Output of a DFT surrogate for possibly hypothetical materials.

When Ba4Ru3O10 (I4/mmm) is calculated with ML-r²SCAN, the elastic constant (C11) is 281 GPa.